Within ML-DD-r2SCANH with spin-orbit coupling, Ba4F32HgTe7 in Pnma is found to have a DD-r²SCANH direct–fundamental gap difference Eg,dir − Eg of 0.011 eV. NiRb2Se2 in P-1 was studied in ML-DD-r2SCANH with spin-orbit coupling, where its DD-r²SCANH direct–fundamental gap difference Eg,dir − Eg equals 0.371 eV. calcium orthosilicate in Pbam was studied in ML-DD-r2SCANH, where its DD-r²SCANH direct–fundamental gap difference Eg,dir − Eg equals 0.064 eV. Within ML-DD-r2SCANH with spin-orbit coupling, Ra3Y2O6 in I4/mmm is found to have a DD-r²SCANH direct–fundamental gap difference Eg,dir − Eg of 0.023 eV. Within ML-DD-r2SCANH with spin-orbit coupling, AlCa2KSb2Se in P2/m is found to have a DD-r²SCANH direct–fundamental gap difference Eg,dir − Eg of 0.022 eV. Within ML-DD-r2SCANH with spin-orbit coupling, AgCo4InSe8 in F-43m is found to have a DD-r²SCANH direct–fundamental gap difference Eg,dir − Eg of 0.366 eV. Within ML-DD-r2SCANH with spin-orbit coupling, O6SiSn2 in P4_2/mnm is found to have a DD-r²SCANH direct–fundamental gap difference Eg,dir − Eg of 0.000 eV. Within ML-DD-r2SCANH with spin-orbit coupling, Na2Ge2MoN4 in P3121 is found to have a DD-r²SCANH direct–fundamental gap difference Eg,dir − Eg of 0.148 eV. Bi4MgO8Ra in Pmc2_1 was studied in ML-DD-r2SCANH, where its DD-r²SCANH direct–fundamental gap difference Eg,dir − Eg equals 0.100 eV. Within ML-DD-r2SCANH with spin-orbit coupling, KAg3S2 in P-3m1 is found to have a DD-r²SCANH direct–fundamental gap difference Eg,dir − Eg of 0.340 eV. Zr2Ti3In10O25 in Pnnm was studied in ML-DD-r2SCANH, where its DD-r²SCANH direct–fundamental gap difference Eg,dir − Eg equals 0.009 eV. Within ML-DD-r2SCANH, AcO2SeY in P4mm is found to have a DD-r²SCANH direct–fundamental gap difference Eg,dir − Eg of 0.061 eV. BaAg2SnS4 in I222 was studied in ML-DD-r2SCANH with spin-orbit coupling, where its DD-r²SCANH direct–fundamental gap difference Eg,dir − Eg equals 0.395 eV. Au3Pb5P6 in I-43m was studied in ML-DD-r2SCANH with spin-orbit coupling, where its DD-r²SCANH direct–fundamental gap difference Eg,dir − Eg equals 0.075 eV. GeI8In2 in C2/m was studied in ML-DD-r2SCANH with spin-orbit coupling, where its DD-r²SCANH direct–fundamental gap difference Eg,dir − Eg equals 0.124 eV. Within ML-DD-r2SCANH with spin-orbit coupling, AlAs2Ca2LiTe in P2/m is found to have a DD-r²SCANH direct–fundamental gap difference Eg,dir − Eg of 0.000 eV.